Properties predicted by machine learning for materials that may not exist (not simulated directly)

Crystal & Space group & System & Functional & Result \\
\hline
PdCaRhB & R3m & - & ML-r2SCAN+rVV10 & estimated band gap 0.00 eV \\
LaYO$_3$ & R$\bar{3}$ & Y vacancy migration, ion charge: 2, path: the easiest & ML-r2SCAN on a learned potential's paths & migration barrier 2.52 eV \\